Estimates from a network trained on simulations for real and hypothetical materials (not first-principles results)

| formula | space group | functional | valence spin splitting coefficient α [eV Å] |
|---|---|---|---|
| In3AsSe2S | Pmn21 | ML-r2SCAN+SOC | 0.1375 |
| KNH2SO3 | Pbca | ML-r2SCAN+SOC | 0.0000 |
| Gd5SiI2NCl6 | R-3m | ML-r2SCAN+SOC | 0.0000 |
| Ba4TeSe2S | Imma | ML-r2SCAN+SOC | 0.0000 |
| RbCO | I4/mmm | ML-r2SCAN+SOC | 0.0000 |
| Rb2AgAsCl6 | Fm-3m | ML-r2SCAN+SOC | 0.0000 |
| C14H12TiN2O10 | P-1 | ML-r2SCAN+SOC | 0.0000 |
| C12H4N2S2 | P-1 | ML-r2SCAN+SOC | 0.0000 |
| Rb2HgGe | Cmcm | ML-r2SCAN+SOC | 0.0000 |
| BaIn2Te2Se2 | Cccm | ML-r2SCAN+SOC | 0.0000 |
| In2SnO4 | P21/c | ML-r2SCAN+SOC | 0.0000 |
| MgBi2(O2)(PO4)2 | Fdd2 | ML-r2SCAN+SOC | 0.2222 |
| Te24O49 | P1 | ML-r2SCAN+SOC | 0.0696 |
| BaP8N14 | Cmcm | ML-r2SCAN+SOC | 0.0000 |
| YSbSe3 | R3m | ML-r2SCAN+SOC | 0.6990 |
| LaCuO2 | Immm | ML-r2SCAN+SOC | 0.0000 |